1. hafnium disilicide (HfSi$_2$) in P6$_2$22, Si vacancy hopping, path: the easiest: ML-r2SCAN on a learned potential's paths migration barrier 0.32 eV
2. Cd2 Sb2 Sr1 in Pnma, interstitial Cd diffusion, ion charge: 3, path: the easiest: ML-r2SCAN+rVV10 on a learned potential's paths migration barrier 0.38 eV
3. Al2 Au3 in P4$_1$32, interstitial Au diffusion, path: the easiest: ML-r2SCAN on a learned potential's paths migration barrier 0.18 eV
4. Ca1 Pt1 Zn1 in P$\bar{6}$2m, Ca vacancy hopping, path: the easiest: ML-r2SCAN on a learned potential's paths migration barrier 1.06 eV
5. Fe3 Mn1 O16 P4 in Pmn2$_1$, Mn vacancy hopping, ion charge: 2, path: the easiest: ML-r2SCAN+U on a learned potential's paths migration barrier 1.84 eV
6. magnesium tungstate (MgWO$_4$) in I4$_1$/a, Mg vacancy hopping, ion charge: 2, path: the easiest: ML-HSE06 on a learned potential's paths migration barrier 1.43 eV
7. C3 Sc1 Ti2 in I4/mmm, Ti vacancy hopping, path: the easiest: ML-r2SCAN on a learned potential's paths migration barrier 2.48 eV
8. Ge3 In1 Si6 Ta4 in Cmmm, Si vacancy hopping, path: the easiest: ML-r2SCAN on a learned potential's paths migration barrier 0.84 eV
9. Ca1 Hf7 K2 S16 V2 in P2$_1$/m, S vacancy hopping, path: the easiest: ML-r2SCAN on a learned potential's paths migration barrier 1.68 eV
10. O88 Ra1 Sr7 Ta32 in P312, O vacancy hopping, ion charge: -2, path: the easiest: ML-HSE06 on a learned potential's paths migration barrier 0.94 eV
11. Cd3MoN4 in Pmn21, Cd migration by the interstitial mechanism, charge: 2, path: the easiest: ML-HSE06 on a learned potential's paths migration barrier 0.24 eV
12. Ce1 Na3 S6 Sc2 in C2/m, interstitial Na diffusion, ion charge: 2, path: the easiest: ML-HSE06 on a learned potential's paths migration barrier 0.60 eV
13. Fe7 Ge3 S13 in Ibam, interstitial Fe diffusion, ion charge: 1, path: the easiest: ML-HSE06 on a learned potential's paths migration barrier 0.92 eV
14. Na5 Sb1 in Pmmn, Sb vacancy hopping, path: the easiest: ML-r2SCAN on a learned potential's paths migration barrier 1.25 eV
15. C10H6Br2O in P212121, H migration by the interstitial mechanism, charge: 2, path: the easiest: ML-r2SCAN+U on a learned potential's paths migration barrier 0.51 eV
16. Hf3SnO8 in I-42m, Hf migration by the vacancy mechanism, charge: 4, path: the easiest: ML-r2SCAN on a learned potential's paths migration barrier 2.52 eV
17. LaBi3Se6 in R3, Se migration by the interstitial mechanism, path: the easiest: ML-HSE06 on a learned potential's paths migration barrier 0.50 eV
18. NaLi5Nb2Si8O24 in P1, O migration by the vacancy mechanism, charge: -2, path: the easiest: ML-HSE06 on a learned potential's paths migration barrier 0.95 eV
19. Cl12 Mn3 Pb1 Tl4 in Fdd2, Cl vacancy hopping, ion charge: -1, path: the easiest: ML-r2SCAN+U+rVV10 on a learned potential's paths migration barrier 0.39 eV
20. Ag2 Ge1 Mg1 Se4 in I$\bar{4}$2m, Ag vacancy hopping, ion charge: 1, path: the easiest: ML-HSE06 on a learned potential's paths migration barrier 0.58 eV
21. barium calcium tungstate (Ba$_2$CaWO$_6$) in R$\bar{3}$, interstitial Ba diffusion, ion charge: 1, path: the easiest: ML-r2SCAN on a learned potential's paths migration barrier 0.35 eV
22. O5 Sc2 Sr2 in Imma, Sc vacancy hopping, ion charge: 2, path: the easiest: ML-r2SCAN on a learned potential's paths migration barrier 1.89 eV
23. Be1 In1 P3 Si1 in P3$_1$, interstitial In diffusion, ion charge: 3, path: the easiest: ML-r2SCAN on a learned potential's paths migration barrier 0.70 eV
24. Al5 C3 N1 in P6$_3$mc, interstitial Al diffusion, ion charge: 3, path: the easiest: ML-r2SCAN on a learned potential's paths migration barrier 0.73 eV
25. titanium disulfide (TiS$_2$) in P$\bar{3}$m1, S vacancy hopping, path: the easiest: ML-r2SCAN+rVV10 on a learned potential's paths migration barrier 1.12 eV
26. yttria (Y$_2$O$_3$) in Pbcn, O vacancy hopping, ion charge: -2, path: the easiest: ML-r2SCAN on a learned potential's paths migration barrier 0.73 eV
27. Ce1 Cu1 Sr1 Te3 in Cmcm, Cu vacancy hopping, ion charge: 1, path: the easiest: ML-HSE06 on a learned potential's paths migration barrier 1.07 eV
28. Mg3 Rh2 Sr1 in P6/mmm, interstitial Rh diffusion, path: the easiest: ML-r2SCAN on a learned potential's paths migration barrier 0.72 eV
29. Ga3 Pd1 in P2/m, interstitial Ga diffusion, path: the easiest: ML-r2SCAN on a learned potential's paths migration barrier 0.21 eV
30. RbThSe2Br in P21/m, Rb migration by the interstitial mechanism, charge: 1, path: the easiest: ML-r2SCAN+rVV10 on a learned potential's paths migration barrier 0.28 eV
31. Np2 O18 Sr3 Ta4 in P2$_1$/c, Sr vacancy hopping, ion charge: 2, path: the easiest: ML-HSE06 on a learned potential's paths migration barrier 2.45 eV
32. Mg2TiS4 in P4122, Mg migration by the vacancy mechanism, charge: 2, path: the easiest: ML-HSE06 on a learned potential's paths migration barrier 0.50 eV